Machine-learning estimates (not first-principles results)

crystal  symmetry  theory  room-temperature resistivity [μΩ·cm]
Ge2SbTe4  R-3m  ML-r²SCAN  86
Ni2ZnGe2  P-3m1  ML-r²SCAN  11.6
La4W5C9  P-6m2  ML-r²SCAN  114
Ca2Y2Ge5Rh2W3  P-3m1  ML-r²SCAN  68
Pt4GeV3  P2_1/m  ML-PBEsol  83
SbNiGe  P-6m2  ML-PBEsol  13.6
Zr2NbC3  P-3m1  ML-r²SCAN  28.6
LiN2  R-3m  ML-r²SCAN  32.1